Crystal  Theory  Remark  Form. energy [eV/atom]
non-crystalline S$_{0.86}$Si$_{0.11}$Ge$_{0.03}$  ML-r2SCAN+D3  a learned potential made the glass  -0.2
amorphous Si68Sr14Sc12Ti6 oxynitride with 23% N  ML-r²SCAN  a learned potential made the glass  -2.6
amorphous Ga28Se72  ML-r2SCAN+D3  a learned potential made the glass  -0.3
non-crystalline Te$_{0.78}$As$_{0.16}$Si$_{0.06}$  ML-r2SCAN+D3  a learned potential made the glass  0.1
non-crystalline Se$_{0.55}$Sb$_{0.32}$Ga$_{0.13}$  ML-r2SCAN+D3  a learned potential made the glass  -0.3
non-crystalline silicon scandium oxynitride (Sc/(Si+Sc) = 0.13, N/(N+O) = 0.36)  ML-r²SCAN  a learned potential made the glass  -2.2
amorphous Al42As42Ta16 oxide  ML-r²SCAN  a learned potential made the glass  -2.6
non-crystalline Al$_{0.64}$Si$_{0.3}$Y$_{0.06}$O$_{1.65}$  ML-r²SCAN  a learned potential made the glass  -3.1